Surrogate-model predictions for possibly hypothetical materials (not calculations).

Calculations on TlPd2AsCl6 [R-3] with ML-r2SCAN+rVV10 shifted to the HSE06 gap yield a birefringence at long wavelengths of 0.114.